Estimates for ideal, clean interfaces

[estimated r²SCAN+rVV10] Pm3̄m YbHg (111)/Pmmn Cu₃Al (100) interface: separation work = 2.26 J m-2
[estimated r²SCAN+rVV10] Pnma Ir₂Si (010)/F4̄3m GaN (110) interface (remark: this method failed a lab check: work of separation): separation work = 2.9 J m-2
[estimated r²SCAN+rVV10] Pbam Pb3O4(110) on I41/amd YVO4(100): separation work = 0.62 J m-2
[estimated r²SCAN+rVV10] R-3m NaInSe2(10-14) on C2/c GdNbO4(010): separation work = 0.41 J m-2
[estimated r²SCAN+rVV10] Fm3̄m PrN (100)/Pm3̄m PbTiO₃ (100) interface: separation work = 1.45 J m-2
[estimated r²SCAN+rVV10] Cmcm Y3Ge4(001) on R-3m LaCuO2(11-20) (remark: this method failed a lab check: work of separation): separation work = 1.26 J m-2
[estimated r²SCAN+rVV10] Pm3̄m ZrRu (110)/Fm3̄m KCl (100) interface (remark: this method failed a lab check: work of separation): separation work = 0.5 J m-2
[estimated r²SCAN+rVV10] P-3m1 Ba3MgNb2O9(01-11) on P63/mmc Al5C3N(0001): separation work = 1.59 J m-2
[estimated r²SCAN+rVV10] Pm3̄m ThRh₃ (110)/I4/mcm Ir₃Si (110) interface: separation work = 4.88 J m-2
[estimated r²SCAN+rVV10] I4₁/amd MoB (001)/I4₁/amd ThCl₄ (001) interface (remark: this method failed a lab check: work of separation): separation work = 0.81 J m-2
[estimated r²SCAN+rVV10] Pa3̄ PdAs₂ (100)/I4̄3d Sc₄C₃ (110) interface (remark: this method failed a lab check: work of separation): separation work = 2.78 J m-2
[estimated r²SCAN+rVV10] P4/mmm FeNi (001)/F4̄3m CdS (110) interface (remark: this method failed a lab check: work of separation): separation work = 1.79 J m-2
[estimated r²SCAN+rVV10] Fm3̄m PrH₂ (111)/P6̄m2 MoC (101̄0) interface: separation work = 2.94 J m-2
[estimated r²SCAN+rVV10] Fm-3m Pt(111) on P6322 Ni3N(11-21): separation work = 3.84 J m-2
[estimated r²SCAN+rVV10] Fd3̄m HfMo₂ (100)/I4̄2m Cu₂ZnSiTe₄ (001) interface (remark: this method failed a lab check: work of separation): separation work = 2.69 J m-2
[estimated r²SCAN+rVV10] P6₃/mmc Ti₃Al (0001)/C2/m TaSb₂ (101̄) interface: separation work = 2.41 J m-2
[estimated r²SCAN+rVV10] P4/mmm PdHg (111)/I4/mcm Cr₅B₃ (001) interface: separation work = 3.51 J m-2
[estimated r²SCAN+rVV10] Fm3̄m Pb (111)/Cmcm CaAg (111) interface: separation work = 1.26 J m-2
[estimated r²SCAN+rVV10] P6₃/mmc Ti (0001)/Cmcm Zr₃AlN (001) interface: separation work = 3.73 J m-2
[estimated r²SCAN+rVV10] P4₂/ncm AuI (001)/F4̄3m HfPdSn (100) interface: separation work = 0.95 J m-2
[estimated r²SCAN+rVV10] Fm3̄m ZrB₁₂ (111)/I4/mcm Hf₂Ge (112) interface: separation work = 4.98 J m-2
[estimated r²SCAN+rVV10] R3̄m B₆P (101̄1)/R3̄m RbSmSe₂ (101̄4) interface: separation work = 1.16 J m-2
[estimated r²SCAN+rVV10] C2/m Ti₈Se₃ (001)/Fm3̄m Cu (110) interface: separation work = 2.78 J m-2
[estimated r²SCAN+rVV10] Fm3̄m TbAs (100)/Cmcm Zr₃AlN (001) interface: separation work = 2.04 J m-2